Values estimated by a neural network (not first-principles results):

crystal  symmetry  method  hole mass [m_e]
orthorhombic InBa₃P₃  Pnma, #62  ML-r2SCAN+rVV10  0.9